Machine-learning estimates for possibly hypothetical materials:

We ran ML-DFT (r2SCAN) on orthorhombic Co11 Cr1 Zr1 [Imm2] and found that its magnetisation is 1.286 T.